Cs5V2Se6 (space group C2/m), at 300 K / ML-DFT (r2SCAN) / isotopically pure lattice thermal conductivity 0.34 W/m-K
NaLiIrF6 (space group P-31c), at 300 K / ML-DFT (r2SCAN) / isotopically pure lattice thermal conductivity 1.78 W/m-K
La2Bi4O9 (space group No. 14) / ML-DFT (r2SCAN) / mean κ_lat at room temperature with no phonon–isotope scattering (r2SCAN phonon BTE) 1.12 W/m-K
Ce4PuZr2O14 (space group No. 148), calculated at 300 K / ML-DFT (r2SCAN) / isotopically pure lattice thermal conductivity 4.5 W/m-K
AgLiAl2Se4 (space group No. 82), temperature: 300 / ML-DFT (r2SCAN) / mean κ_lat at room temperature with no phonon–isotope scattering (r2SCAN phonon BTE) 2.36 W/m-K
Sr3V5O3F15 (space group Cm), at 300 K / ML-r2SCAN+U / isotopically pure lattice thermal conductivity 1.66 W/m-K
Bi(SeO3)Cl (space group No. 62), calculated at 300 K / ML-DFT (r2SCAN) / isotopically pure lattice thermal conductivity 1.07 W/m-K
Th(PO4)F (space group No. 12), calculated at 300 K / ML-DFT (r2SCAN) / isotopically pure lattice thermal conductivity 2.76 W/m-K
CaDyAgSe3 (space group No. 20), temperature: 300 / ML-r2SCAN+rVV10 / mean κ_lat at room temperature with no phonon–isotope scattering (r2SCAN phonon BTE) 0.94 W/m-K
CdInSbS (space group No. 9), calculated at 300 K / ML-r2SCAN+rVV10 / isotopically pure lattice thermal conductivity 5.3 W/m-K
Y2SiO4S (space group No. 57), temperature: 300 / ML-DFT (r2SCAN) / mean κ_lat at room temperature with no phonon–isotope scattering (r2SCAN phonon BTE) 3.7 W/m-K
KRhSe2 (space group No. 73), calculated at 300 K / ML-DFT (r2SCAN) / isotopically pure lattice thermal conductivity 3.3 W/m-K